formula	symmetry	case	method	remark	result
RuAl(110) on a TiAl-terminated Ti3AlC(001) substrate	-	-	ML-r2SCAN+rVV10	this method failed a lab check	work of separation 3.9 J/m²
Al6Ge5	R-3c	interstitial H, in the growth that favours it most	ML-r2SCAN with HSE06 band edges	further charges may be stable	formation energy with Fermi level in mid gap 1.4 eV
α-Mg3Sb2	-	lithium at the magnesium position (LiMg), defect formation energy minimized over growth conditions	ML-r2SCAN+rVV10 with HSE06 band edges	further charges may be stable	formation energy with Fermi level in mid gap 0.0 eV
CCl2OSn	P-1	-	ML-r2SCAN+rVV10	-	hole mass 1.7 m_e
BaAg2O2	I41/amd	-	ML-DFT-r2SCAN	-	mean electron effective mass 0.7 electron masses
R-3m PtCoO2(01-12) on R-3m Bi2Te3(0001)	-	-	ML-r2SCAN+rVV10	this method failed a lab check	work of separation 0.6 J/m²
GaP/Al0.5625Ga0.4375As0.625P0.375 heterojunction (substrate: GaAs(110))	-	-	ML-HSE06 + spin-orbit coupling	this method failed a lab check	hole barrier from the first layer into the second 0.1 eV
Bi2CrSr6	P-62m	-	ML-DFT-r2SCAN	-	shear modulus 16 GPa
leiteite (As2O4Zn)	-	sulfur at the oxygen position (SO)	ML-r2SCAN with HSE06 band edges	further charges may be stable	transition level above valence band (0/-1) 4.2 eV
GeNiSr	P4/nmm	-	ML-DFT-r2SCAN	without LO-TO splitting	highest zone-center phonon frequency 226 cm⁻¹
K2SnTe4 (001)	P21/m	-	ML-r2SCAN+rVV10	-	ionization potential 4.4 eV
Ga(010) on a Nb2C(01−11) substrate	-	-	ML-r2SCAN+rVV10	this method failed a lab check	work of separation 2.8 J/m²